| compound | symmetry | case | theory | result |
|---|---|---|---|---|
| GaSn9BPd3 | C2/m | - | ML-r²SCAN | interband ε2 averaged over 800–2500 nm 61.5 |
| NbMgPt | Amm2 | - | ML-r²SCAN | minimum unscreened plasma frequency 2.78 eV |
| RhCuZnS3 | P212121 | - | ML-HSE06 | estimated band gap in the presence of spin-orbit coupling 1.34 eV |
| Zn2Nb4Pa2S3O8 | Pm | neutral O vacancy defect, O-rich limit | ML-r²SCAN | Δμ_tot 0.00 μB |